Machine-learning estimates, not calculations

We ran ML-estimated r2SCAN+rVV10 on Sc(0001) on TiSi2(111) (C49 structure) (remark: this method has passed no lab check, and failed one on pairs that react) and found that its separation work is 3.44 J m⁻².

We ran ML-estimated r2SCAN+rVV10 on Ama2 Sr2SnS4(100) on Fd-3m Ca2Ta2O7(110) and found that its ideal work of separation (W_sep) is 0.62 J m⁻².

When tetragonal BaTiO3(110) deposited on chalcopyrite CaGeN2(110) is calculated with ML-estimated r2SCAN+rVV10, the ideal work of separation (W_sep) is 1.13 J m⁻².

We ran ML-estimated r2SCAN+rVV10 on cubic CaS(100) deposited on rhombohedral La4Ti3O12(10-14) and found that its ideal work of separation (W_sep) is 0.73 J m⁻².

When P4/mmm FePt(001) on P63/mmc Ti2InN(0001) is calculated with ML-estimated r2SCAN+rVV10, the ideal work of separation (W_sep) is 5.54 J m⁻².

When CsCl-type SmRh(110) deposited on tetragonal CuInSe2(101) is calculated with ML-estimated r2SCAN+rVV10 (remark: this method failed a lab check: work of separation), the ideal work of separation (W_sep) is 1.84 J m⁻².

We ran ML-estimated r2SCAN+rVV10 on hexagonal Tm(0001) deposited on orthorhombic LaOS(110) (remark: this method failed a lab check: work of separation) and found that its ideal work of separation (W_sep) is 2.87 J m⁻².

When L12 Ni3Si(111) deposited on cubic Na2Se(111) is calculated with ML-estimated r2SCAN+rVV10 (remark: this method failed a lab check: work of separation), the ideal work of separation (W_sep) is 0.7 J m⁻².